Machine-learning estimates for possibly hypothetical materials (not calculations)

Calculations on the (10-10) surface of YbSn2N2 (space group P63/mmc) with ML-r2SCAN yield a surface energy of 0.6 J/m2.